Estimates, from a fitted model

Table. ML-estimated band gap [electron-volts].
Ag0.1Cs2Cu0.9NbSe4 is 2.15
LaORu0.03Bi0.97S2 is 0.90
AlSe0.98S0.02 (P-6m2) is 2.37
BaSe5Y2Zn is 2.09
GaS2I3NCl5 is 2.37
Na0.68Ga0.64Ge0.35Se1.95S0.05 is 2.57
Cu2GeSe2.9S0.1 is 0.95
TaMnBe2GeN5 is 2.52
Sn0.95Ti0.05O is 1.47
Sc12Si4SnTe3Se24 is 1.17
BaGa2SiSe6 is 2.82
La6Li5Ir3O20 is 0.82
Na2.96Pr0.04BiO4 is 2.64
Mg2AuO3F (Pnma, No. 62) is 2.78
CdIr2S4 is 1.39
YZn0.1Cu0.9O2 is 3.44